Au2AlYO4 (space group I-4) was studied in ML-r2SCAN, where its predicted energy gap equals 0.16 eV. Within an ML model of a dielectric-dependent hybrid with spin–orbit coupling, LaScO3/CaZr0.75Ti0.25O3 on BaSn0.5Ti0.5O3(001) (remark: this method failed a lab check) is found to have a conduction-band offset (CaZr₀.₇₅Ti₀.₂₅O₃ minus LaScO₃) of -1.64 eV. Within ML-HSE06, oxygen on the silver site in NbAg₃O₄ (space group P-1) (remark: further charges may be stable) is found to have a transition level ε(+1/0) measured from the VBM of 0.48 eV. C₇H₇Ag₂BrO₈Se (space group P-1) was studied in ML-r2SCAN+rVV10, where its hole effective mass mp* equals 5.6 m₀. Within ML-HSE06, substitutional nitrogen on the selenium site in ordered Cd₀.₂Mg₀.₈Te₀.₈Se₀.₂ (space group Imm2) (remark: further charges may be stable) is found to have a transition level ε(0/-1) measured from the VBM of 0.31 eV. Within ML-r2SCAN+rVV10, GaTm₄S₃ (space group P-6m2) is found to have a compression modulus of 93 GPa. Within ML-r2SCAN with HSE06 band edges, AuGa/InGaP₂(110) (remark: this method failed a lab check) is found to have a barrier height ΦBn of 1.03 eV. Within ML-r2SCAN with HSE06 band edges, Al on Zn's site in MgZnSeS (space group P3m1) (in the growth that favours it most) (remark: further charges may be stable) is found to have a formation energy with the Fermi level at midgap of -0.55 eV.